Estimates for ideal, clean interfaces

ML-estimated r2SCAN+rVV10 predicts that a hexagonal LaCu2(0001)/hexagonal Re(10-10) stack has a work of separation per unit area of 3.6 J/m^2.
ML-estimated r2SCAN+rVV10 gives a Sn(100) coating on Ti-terminated Ti3AlC2(0001) (remark: this method has passed no lab check, and failed one on pairs that react) an interface separation energy of 3.3 J/m^2.
ML-estimated r2SCAN+rVV10 gives Fm-3m HfN(100) on Cmcm NiB(010) a work of separation per unit area of 2.5 J/m^2.
ML-estimated r2SCAN+rVV10 predicts that a ferroelectric orthorhombic HfO2(100)/cubic RbI(110) stack has a work of separation per unit area of 0.4 J/m^2.
ML-estimated r2SCAN+rVV10 gives a tetragonal HfSiS(001)/rhombohedral Ni3C(11-23) stack a work of separation per unit area of 1.9 J/m^2.
ML-estimated r2SCAN+rVV10 gives P-62m TaN(11-20) on R-3m LiRhO2(10-14) (remark: this method failed a lab check: work of separation) a work of separation per unit area of 2.3 J/m^2.
ML-estimated r2SCAN+rVV10 predicts that a rhombohedral Ni3S2(10-11)/tetragonal PdS(001) stack (remark: this method failed a lab check: work of separation) has a work of separation per unit area of 1.1 J/m^2.
ML-estimated r2SCAN+rVV10 predicts that a tetragonal ZrAl3(101)/MoSi2-type TaNi2(110) stack has a work of separation per unit area of 3.8 J/m^2.